Estimated by a model fitted to DFT

According to estimated r2SCAN+rVV10, a Mo(110)/Ni₃S₂(011̄2) junction has a work of separation of 3.62 J/m².
At the estimated r2SCAN+rVV10 level, a Pd₇Se₂(001)/MoP₂(021) junction shows a work of separation of 2.42 J/m².
At the estimated r2SCAN+rVV10 level, a CaTiO₃(001)/LaTaO₄(001) junction shows a work of separation of 1.33 J/m².
According to estimated r2SCAN+rVV10, the BN(110) (zinc blende type)–Ag(001) interface (remark: this method failed its lab check) has a work of separation of 0.97 J/m².